Machine-learning estimates for possibly hypothetical materials (not first-principles results)

Q: What does ML-r²SCAN+rVV10 give for Sr3SnAs4 (Pnma, no. 62)?
A: The mean atomic volume is 28 Å³ per atom.

Q: What does ML-r²SCAN give for Sr2YPd4Ga3 (P-4m2, no. 115)?
A: The ρλ figure of merit along the worst transport axis is 38 ×10⁻¹⁶ Ω m².

Task: estimate the ML-r²SCAN+rVV10 result for niobium nitride (100) (Fm-3m)/lead sesquioxide (10-1) (P21/c).
Answer: shortest nearest-neighbor distance across the interface 1.9 Å

Q: What does ML-r²SCAN give for Tl2PaNp3O12 (P-1, no. 2)?
A: The mh* (∥ c) is 12 m0.